P63/mmc Zn(0001) on R-3m LaCuO2(01-12) was studied in ML-r²SCAN+rVV10 with HSE06 band edges (remark: this method failed a lab check), where its barrier height ΦBn equals 1.4 eV.

Within ML-r²SCAN+rVV10 with HSE06 band edges, CuSe2(001) [Pnnm] on AgScSe2(10-10) [P-3m1] (remark: this method failed a lab check) is found to have a barrier height ΦBn of 1.0 eV.

Within ML-r²SCAN+rVV10 with HSE06 band edges, TiTc(110) [Pm-3m] on Sr3GeO(100) [Pnma] (remark: this method failed a lab check) is found to have a barrier height ΦBn of 0.6 eV.

Fe(110) [Im-3m] on CdSe(110) [F-43m] was studied in ML-r²SCAN+rVV10 with HSE06 band edges (remark: this method failed a lab check), where its barrier height ΦBn equals -0.4 eV.

Within ML-r²SCAN+rVV10 with HSE06 band edges, Ti2O(0001) [P-3m1] on Cs2P3(001) [Fmmm] (remark: this method failed a lab check) is found to have a barrier height ΦBn of 1.4 eV.

CaAg(010) [Cmcm] on Si(111) [Fd-3m] was studied in ML-r²SCAN+rVV10 with HSE06 band edges (remark: this method failed a lab check), where its barrier height ΦBn equals 0.6 eV.

Within ML-r²SCAN+rVV10 with HSE06 band edges, FeCo(110) [Pm-3m] on CaHI(001) [P4/nmm] (remark: this method failed a lab check) is found to have a barrier height ΦBn of 1.0 eV.

Ta2C(01-11) [P-3m1] on CaO(100) [Fm-3m] was studied in ML-r²SCAN+rVV10 with HSE06 band edges (remark: this method failed a lab check), where its barrier height ΦBn equals 1.6 eV.

YGe(111) [Cmcm] on K2S(111) [Fm-3m] was studied in ML-r²SCAN+rVV10 with HSE06 band edges (remark: this method failed a lab check), where its barrier height ΦBn equals 0.8 eV.

P4/nmm ZrSiSe(001) on P41212 SiO2(001) was studied in ML-r²SCAN+rVV10 with HSE06 band edges (remark: this method failed a lab check), where its barrier height ΦBn equals 3.0 eV.

Within ML-r²SCAN+rVV10 with HSE06 band edges, CoSi(100) [P213] on SiC(110) [F-43m], fit 2 (remark: this method failed a lab check) is found to have a barrier height ΦBn of 0.7 eV.

Pt2Ge(10-10) [P-62m] on SrS(100) [Fm-3m] was studied in ML-r²SCAN+rVV10 with HSE06 band edges (remark: this method failed a lab check), where its barrier height ΦBn equals 1.4 eV.

Ag(111) [Fm-3m] on Ag2BaGeS4(110) [I-42m] was studied in ML-r²SCAN+rVV10 with HSE06 band edges (remark: this method failed a lab check), where its barrier height ΦBn equals 1.0 eV.

Within ML-r²SCAN+rVV10 with HSE06 band edges, I-4 Zr3Te(110) on Fm-3m KF(100), fit 2 (remark: this method failed a lab check) is found to have a barrier height ΦBn of 0.9 eV.

FePt(100) [P4/mmm] on AlInAs2(001) [P-4m2] [zincblende (100)] was studied in ML-r²SCAN+rVV10 with HSE06 band edges (remark: this method failed a lab check), where its barrier height ΦBn equals 0.7 eV.

Within ML-r²SCAN+rVV10 with HSE06 band edges, Ni(100) [Fm-3m] on CdS(110) [F-43m] (remark: this method failed a lab check) is found to have a barrier height ΦBn of -0.1 eV.

Ta(110) [Im-3m] on Ca4Sb2O(001) [I4/mmm] was studied in ML-r²SCAN+rVV10 with HSE06 band edges (remark: this method failed a lab check), where its barrier height ΦBn equals 0.0 eV.

Zr3Al3C5(0001) [P63/mmc] on La2O2S(0001) [P-3m1] was studied in ML-r²SCAN+rVV10 with HSE06 band edges (remark: this method failed a lab check), where its barrier height ΦBn equals 0.7 eV.

Within ML-r²SCAN+rVV10 with HSE06 band edges, Co2Si(101) [Pnma] on Ca3V2O8(100) [C2/m] (remark: this method failed a lab check) is found to have a barrier height ΦBn of 0.9 eV.

Cr3C2(001) [Pnma] on Li3Sb(111) [Fm-3m] was studied in ML-r²SCAN+rVV10 with HSE06 band edges (remark: this method failed a lab check), where its barrier height ΦBn equals 0.3 eV.

Within ML-r²SCAN+rVV10 with HSE06 band edges, In(001) [I4/mmm] on K3OI(100) [Pm-3m] (remark: this method failed a lab check) is found to have a barrier height ΦBn of 0.2 eV.

NiTe2(0001) [P-3m1] on Ca3SiO(110) [Pnma], fit 3 was studied in ML-r²SCAN+rVV10 with HSE06 band edges (remark: this method failed a lab check), where its barrier height ΦBn equals 0.7 eV.

Within ML-r²SCAN+rVV10 with HSE06 band edges, InTe(111) [Fm-3m] on CdF2(110) [Fm-3m], fit 2 (remark: this method failed a lab check) is found to have a barrier height ΦBn of 0.3 eV.

Within ML-r²SCAN+rVV10 with HSE06 band edges, Fe(100) [Im-3m] on RuSi(100) [P213] (remark: this method failed a lab check) is found to have a barrier height ΦBn of 0.4 eV.

Pm-3m Ni3Ge(100) on Pmn21 Cu2MgSiS4(010) was studied in ML-r²SCAN+rVV10 with HSE06 band edges (remark: this method failed a lab check), where its barrier height ΦBn equals 1.7 eV.

Within ML-r²SCAN+rVV10 with HSE06 band edges, Ni3Se2(10-11) [R32] on InGaSb2(100) [P-4m2] [zincblende (110)] (remark: this method failed a lab check) is found to have a barrier height ΦBn of 0.0 eV.

CrO2(100) [P42/mnm] on ThCl4(101) [I41/amd] was studied in ML-r²SCAN+rVV10 with HSE06 band edges (remark: this method failed a lab check), where its barrier height ΦBn equals 3.5 eV.

Within ML-r²SCAN+rVV10 with HSE06 band edges, FeAl6(100) [Cmcm] on ScTaO4(010) [P2/c] (remark: this method failed a lab check) is found to have a barrier height ΦBn of 0.8 eV.

Within ML-r²SCAN+rVV10 with HSE06 band edges, ZrRh3(100) [Pm-3m] on Cs2S(100) [Pnma] (remark: this method failed a lab check) is found to have a barrier height ΦBn of 1.8 eV.

Within ML-r²SCAN+rVV10 with HSE06 band edges, Ti2AlC(0001) [P63/mmc] on InGaP2(100) [P-4m2] [zincblende (110)] (remark: this method failed a lab check) is found to have a barrier height ΦBn of 0.7 eV.

P42/mnm IrO2(100) on R-3m Bi2Te3(0001) was studied in ML-r²SCAN+rVV10 with HSE06 band edges (remark: this method failed a lab check), where its barrier height ΦBn equals -0.3 eV.

Within ML-r²SCAN+rVV10 with HSE06 band edges, Pnnm PtGe2(010) on P4/nmm PrOBr(001) (remark: this method failed a lab check; 4f levels left out) is found to have a barrier height ΦBn of 2.0 eV.